Surrogate-model predictions for known or invented materials (not simulated directly).

With ML-r2SCAN+rVV10, we obtain for non-crystalline Se-As-Y-Ag (21 at.% As, 19 at.% Y and 11 at.% Ag, balance Se) (remark: a learned potential made the glass) a mass density (ρ) of 5.40 g/cm^3.
Calculations on amorphous Ge44In15Te36Se5 with ML-r2SCAN+rVV10 (remark: a learned potential made the glass) yield a mass density (ρ) of 5.63 g/cm^3.